{"formula": "monolayer WSi2N4 contacted by Rh(110)", "xc": "ML-r2SCAN+rVV10 with HSE06 band edges", "remark": "this method failed a lab check", "n-type SBH [eV]": 0.72}
{"formula": "monolayer Sb2Te3 contacted by Ag(110)", "xc": "ML-r2SCAN+rVV10 with HSE06 band edges", "remark": "this method failed a lab check", "n-type SBH [eV]": -0.32}
{"formula": "monolayer WSi2N4 contacted by RhTe2", "xc": "ML-r2SCAN+rVV10 with HSE06 band edges", "remark": "this method failed a lab check", "n-type SBH [eV]": 2.03}
{"formula": "monolayer ZrNCl on Ta(110)", "xc": "ML-r2SCAN+rVV10 with HSE06 band edges", "remark": "this method failed a lab check", "n-type SBH [eV]": -0.05}
{"formula": "monolayer WSSe (Se side down) contacted by Al(100)", "xc": "ML-r2SCAN+rVV10 with HSE06 band edges", "remark": "this method failed a lab check", "n-type SBH [eV]": 1.07}
{"formula": "monolayer GeS contacted by Ni(111)", "xc": "ML-r2SCAN+rVV10 with HSE06 band edges", "remark": "this method failed a lab check", "n-type SBH [eV]": 0.93}
{"formula": "monolayer MoSi2N4 contacted by NbC(100)", "xc": "ML-r2SCAN+rVV10 with HSE06 band edges", "remark": "this method failed a lab check", "n-type SBH [eV]": 0.05}
{"formula": "monolayer BiOI contacted by Re(0001)", "xc": "ML-r2SCAN+rVV10 with HSE06 band edges", "remark": "this method failed a lab check", "n-type SBH [eV]": -0.63}
{"formula": "monolayer MoSe2 on Zn(10-10)", "xc": "ML-r2SCAN+rVV10 with HSE06 band edges", "remark": "this method failed a lab check", "n-type SBH [eV]": 0.71}
{"formula": "monolayer WSe2 contacted by TiC(100)", "xc": "ML-r2SCAN+rVV10 with HSE06 band edges", "remark": "this method failed a lab check", "n-type SBH [eV]": 0.99}
{"formula": "monolayer WSSe (S side down) contacted by TiS2", "xc": "ML-r2SCAN+rVV10 with HSE06 band edges", "remark": "this method failed a lab check", "n-type SBH [eV]": 1.69}
{"formula": "monolayer PbI2 on Fe(110)", "xc": "ML-r2SCAN+rVV10 with HSE06 band edges", "remark": "this method failed a lab check", "n-type SBH [eV]": 0.66}